compound & space group & system & method & remark & ε(0/−) − Ev [eV] \\
\hline
Ca2YGaSe5 & Cmc21, no. 36 & Ca-on-Y antisite & ML-HSE06 & further charges may be stable & 0.23 \\
Ag7Ga8RuTe4S12 & P1, no. 1 & Li substitutional on Ru & ML-r2SCAN+rVV10 with HSE06 band edges & further charges may be stable & 0.49 \\
SrAgSb & P63/mmc, no. 194 & N substitutional on Sb & ML-r2SCAN+rVV10 with HSE06 band edges & further charges may be stable & 0.18 \\
MgPtF6 & R-3, no. 148 & interstitial F & ML-HSE06 & further charges may be stable & 2.41 \\